Machine-learning estimates for known or invented materials (not simulated directly)

At the ML-r2SCAN with HSE06 band edges level, the ZnO (10-10)–NbSn2 interface (remark: this method failed a lab check) shows a Schottky barrier Φ_n of -0.09 eV.
According to ML-DFT-r2SCAN, triclinic Zn2LiSbSeS3 in #1 has a predicted E_gap of 1.95 eV.
According to ML-r2SCAN+rVV10, non-crystalline zirconium magnesium tin oxide (Mg/(Zr+Mg+Sn) = 0.21, Sn/(Zr+Mg+Sn) = 0.18) (remark: a learned potential made the glass) has a mass density ρ_m of 5.33 g/cm^3.
According to an ML model of a dielectric-dependent hybrid with spin–orbit coupling, PbZr0.5Sn0.5O3/BaTiO3 on La0.5Bi0.5LuO3(001) (remark: this method failed a lab check) has a conduction band discontinuity ΔE_c (positive if higher in BaTiO3) of -0.74 eV.